Formula	Space group	System	Method	Remark	Ionization potential [eV]
samarium oxide Sm₂O₃	R3̄c	(011̄2) facet	ML-r2SCAN	4f levels left out	4.6
iridium scandium sulfide IrScS₃	Cmc2₁	(130) facet	ML-r2SCAN+rVV10	-	5.1
Ag₃PSe₄(110)	I4̄3m	-	ML-r2SCAN+rVV10	-	5.2
calcium tin iodide Ca₂SnI₃	P3m1	(112̄0) facet	ML-r2SCAN+D4	-	4.3
Ga₂TeF₄(101)	P4₂/n	-	ML-r2SCAN	-	6.8
calcium chloride CaCl₆	P1̄	(010) facet	ML-r2SCAN	-	7.5
GaTi₂SiN₅(110)	C2/c	-	ML-r2SCAN	-	5.7
rubidium copper beryllium telluride RbCuBeTe₂	I4̄m2	(118) facet	ML-r2SCAN+rVV10	-	3.9